# Properties predicted by machine learning for real and hypothetical materials (not calculations)

ML-r2SCAN meta-GGA predicts that hexagonal Ta$_6$Sb$_2$As (P$\bar{6}$2m) has a mean imaginary part of the interband dielectric function from 800 to 2500 nm of 39.9.
ML-r2SCAN meta-GGA gives cubic BaLuO$_3$ (Fm$\bar{3}$m) a mean imaginary part of the interband dielectric function from 800 to 2500 nm of 5.6.
ML-r2SCAN meta-GGA predicts that Sm4Co17B3 (Cmm2) has a mean imaginary part of the interband dielectric function from 800 to 2500 nm of 52.3.
ML-r2SCAN meta-GGA predicts that tetragonal CaSrLa$_2$Pt (P4/mmm) has a mean imaginary part of the interband dielectric function from 800 to 2500 nm of 29.7.
ML-r2SCAN+rVV10 predicts that BaPtBi3 (Pmn21) has a mean imaginary part of the interband dielectric function from 800 to 2500 nm of 32.8.
ML-r2SCAN meta-GGA gives ZnPdAs2 (P4/nmm) a mean imaginary part of the interband dielectric function from 800 to 2500 nm of 42.5.
ML-r2SCAN meta-GGA gives Au2Fe2Pd3 (Cmcm) a mean imaginary part of the interband dielectric function from 800 to 2500 nm of 42.6.
ML-r2SCAN meta-GGA predicts that CaLa2HfP4 (P2/m) has a mean imaginary part of the interband dielectric function from 800 to 2500 nm of 9.6.
ML-r2SCAN meta-GGA predicts that Y2Ta3Ge4 (P21/c) has a mean imaginary part of the interband dielectric function from 800 to 2500 nm of 28.2.
ML-r2SCAN meta-GGA gives tetragonal Be$_3$Ag$_6$Ge$_3$Te$_8$O$_4$ (I$\bar{4}$2m) a mean imaginary part of the interband dielectric function from 800 to 2500 nm of 3.5.
ML-r2SCAN meta-GGA predicts that Zr16Al3GaP8S4 (Pm) has a mean imaginary part of the interband dielectric function from 800 to 2500 nm of 33.8.
ML-r2SCAN meta-GGA predicts that rhombohedral Co$_4$RhGe$_8$ (R$\bar{3}$m) has a mean imaginary part of the interband dielectric function from 800 to 2500 nm of 27.1.
ML-r2SCAN meta-GGA gives rhombohedral La$_2$Y$_4$Sn$_9$Au$_{15}$ (R3) a mean imaginary part of the interband dielectric function from 800 to 2500 nm of 47.9.
ML-r2SCAN meta-GGA gives triclinic Sc$_4$N (P1) a mean imaginary part of the interband dielectric function from 800 to 2500 nm of 26.9.
ML-r2SCAN meta-GGA gives orthorhombic TaIrIn (Fddd) a mean imaginary part of the interband dielectric function from 800 to 2500 nm of 29.2.
ML-r2SCAN meta-GGA gives orthorhombic LuOsSi$_2$ (Pnma) a mean imaginary part of the interband dielectric function from 800 to 2500 nm of 21.5.
ML-r2SCAN meta-GGA predicts that Y3Ru2Ge4 (C2/m) has a mean imaginary part of the interband dielectric function from 800 to 2500 nm of 29.7.
ML-r2SCAN meta-GGA gives rhombohedral Ca$_6$Ru$_5$Pd (R$\bar{3}$m) a mean imaginary part of the interband dielectric function from 800 to 2500 nm of 28.0.
ML-r2SCAN meta-GGA gives hexagonal BaSrCaLaRh$_4$ (P6$_3$/mmc) a mean imaginary part of the interband dielectric function from 800 to 2500 nm of 26.1.
ML-r2SCAN meta-GGA gives orthorhombic Ti$_3$Zn$_5$ (Cmcm) a mean imaginary part of the interband dielectric function from 800 to 2500 nm of 41.1.
ML-r2SCAN meta-GGA gives ZnInGa (Amm2) a mean imaginary part of the interband dielectric function from 800 to 2500 nm of 74.8.
ML-r2SCAN meta-GGA gives tetragonal VNbZn$_2$ (P4/mmm) a mean imaginary part of the interband dielectric function from 800 to 2500 nm of 32.6.
ML-r2SCAN meta-GGA predicts that La4CrSb3 (P4/mmm) has a mean imaginary part of the interband dielectric function from 800 to 2500 nm of 14.9.
ML-r2SCAN meta-GGA predicts that orthorhombic La$_2$AuZn$_3$ (Fmmm) has a mean imaginary part of the interband dielectric function from 800 to 2500 nm of 43.9.
ML-r2SCAN meta-GGA gives Pd8IrBi2 (P3m1) a mean imaginary part of the interband dielectric function from 800 to 2500 nm of 60.5.
ML-r2SCAN meta-GGA predicts that trigonal Mg$_3$Rh$_2$Ir (P$\bar{3}$m1) has a mean imaginary part of the interband dielectric function from 800 to 2500 nm of 16.2.
ML-r2SCAN meta-GGA predicts that hexagonal ZrRhGe (P$\bar{6}$2m) has a mean imaginary part of the interband dielectric function from 800 to 2500 nm of 24.8.
ML-r2SCAN meta-GGA gives CaLaAg6B4 (Pmmm) a mean imaginary part of the interband dielectric function from 800 to 2500 nm of 30.9.
ML-r2SCAN+rVV10 gives monoclinic In$_4$SnAs$_2$Te (P2/m) a mean imaginary part of the interband dielectric function from 800 to 2500 nm of 28.0.
ML-r2SCAN meta-GGA gives tetragonal Mg$_3$Ti$_2$Nb$_3$Ir$_3$Pt$_4$ (I4/mmm) a mean imaginary part of the interband dielectric function from 800 to 2500 nm of 39.5.
ML-r2SCAN meta-GGA gives orthorhombic Mg$_7$TiSbPt$_9$ (Cmmm) a mean imaginary part of the interband dielectric function from 800 to 2500 nm of 43.7.
ML-r2SCAN meta-GGA predicts that orthorhombic La$_3$Ru$_3$Mg (Cmcm) has a mean imaginary part of the interband dielectric function from 800 to 2500 nm of 38.0.